Machine-learning estimates, not calculations

At the ML-estimated r2SCAN level, Mg(Si) diffusing via V(Si) in fluorite-type CoSi2 shows a long-range migration barrier of 2.06 eV. At the surrogate HSE06 level, one Sn atom in place of a host Si atom in the first coordination shell of one I atom in place of a host O atom in α-quartz SiO2 shows a binding energy of the pair in charge state 0 of 1.93 eV. According to surrogate r2SCAN, Ba migration by the interstitial mechanism in Ge (Fd-3m) (diamond-cubic, charge +2) has a migration barrier of 1.33 eV. At the ML-HSE06 level, an extra, interstitial silicon atom beside an extra, interstitial iron atom in c-Si (remark: shallow levels aren't counted) shows a 0/-1 level below the conduction band minimum of 0.04 eV. At the surrogate HSE06 level, a complex of a Nb atom occupying a Ga site and substitutional Si on the Ga sublattice in wurtzite GaN (P63mc) shows a defect-pair binding energy for Nb_Ga(+1) + Si_Ga(+1) → Nb_Ga–Si_Ga(+2) of -0.35 eV. At the surrogate HSE06 level, B replacing a Hf atom paired with a vacant O site in monoclinic HfO2 (P21/c) (remark: shallow levels aren't counted) shows a -1/-2 level relative to the VBM of 5.06 eV. According to ML-estimated HSE06, the P_O substitutional defect next to the Ca_Ga substitutional defect in β-Ga2O3 has a Fermi-level-dependent binding energy at the host's own trapped hole's level of 1.63 eV. At the ML-predicted HSE06 level, As on O's site next to Na on Ga's site in InGaZnO4 (P2/m) (an ordered alloy) shows a binding energy at E_F = mid-gap of 2.96 eV. At the estimated HSE06 level, the C_Cu-Cd_Cu pair in cuprite Cu2O shows a fixed-charge binding energy for C_Cu(+1) + Cd_Cu(+1) → C_Cu–Cd_Cu(+2) of 0.05 eV. At the ML-estimated HSE06 level, one H atom in an interstitial position and Cl at an interstitial site on neighbouring sites in alpha-Al2O3 (R-3c) shows a charge-conserving binding energy for Cl_i(+2) + H_i(+1) → Cl_i–H_i(+3) of -0.2 eV. At the ML-HSE06 level, the Ga-on-W substitution as a nearest neighbour of Li substituting for W in bulk 2H-WSe2 (remark: shallow levels aren't counted) shows a transition level for 0/-1 relative to the VBM of 0.42 eV. According to ML-HSE06, a V_Al vacancy beside a Sn_Al substitution in wurtzite AlN has a binding energy (positive if they attract) (Sn_Al(+1) + v_Al(-1) → Sn_Al–v_Al(0)) of 1.05 eV. According to estimated HSE06, Al on Ti's site next to Cu on Sr's site in tetragonal SrTiO3 has a binding energy (attraction positive) for Al_Ti(+1) + Cu_Sr(+1) → Al_Ti–Cu_Sr(+2) of 0.62 eV. At the ML-HSE06 level, Al on In's site next to Sc on Ga's site in In0.5Ga0.5As, with In and Ga in alternate (001) planes (the real alloy is mostly random) shows a binding energy of the 0 complex of 0.02 eV. At the ML-predicted HSE06 level, the K interstitial next to a single Be atom replacing Si in 4H-SiC shows a pair binding energy for a Fermi level at the conduction band's bottom of 1.7 eV. At the surrogate HSE06 level, the first-neighbour pair formed by Nb at a site normally held by Ga and F at an interstitial site in zinc-blende GaAs (remark: shallow levels aren't counted) shows a thermodynamic charge transition level (0/-1) from the valence band of 0.96 eV. At the ML-predicted HSE06 level, a complex of the Li-on-Ga substitution and La at a site normally held by Ga at nearest-neighbour separation in zinc-blende GaP (F-43m) shows a neutral-state association energy of 0.51 eV. According to ML-estimated HSE06, the V_Zr-V_Zr complex in monoclinic ZrO2 has a pair binding energy (v_Zr(0) + v_Zr(0) → v_Zr–v_Zr(0)) of 1.06 eV. At the ML-hybrid DFT (HSE06) level, the vanadium interstitial complexed with a phosphorus-on-silicon substitution in beta-trisilicon tetranitride shows a binding energy E<sub>b</sub> (positive = bound) for (P<sub>Si</sub>-vanadium<sub>i</sub>)<sup>3-</sup> from P<sub>Si</sub><sup>3-</sup> + vanadium<sub>i</sub><sup>0</sup> of 2.53 eV. According to ML-estimated HSE06, a nearest-neighbor pair of a vacancy on the indium site and oxygen at a phosphorus site in zinc-blende InP (F-43m) has a binding energy for E_F pinned at the conduction band's bottom of 1.75 eV. According to ML-estimated HSE06, a complex of a missing In atom and the In vacancy in bixbyite In2O3 (Ia-3) has a binding energy (positive if they attract) (v_In(0) + v_In(0) → v_In–v_In(0)) of 1.31 eV. According to ML-predicted HSE06, the 1NN complex of Sc on the Ge sublattice with the Al_Ge substitutional defect in quartz-type GeO2 (remark: shallow levels aren't counted) has a transition level above valence band (+1/0) of 1.16 eV. At the ML-predicted HSE06 level, diffusing Mo interstitials, q = +2 in ZnS (zinc-blende) shows a migration energy of 1.09 eV. According to surrogate HSE06, As occupying one O site as a nearest neighbour of a single F interstitial in rutile SnO2 has an association energy for As_O(+3) + F_i(-1) → As_O–F_i(+2) of 1.99 eV.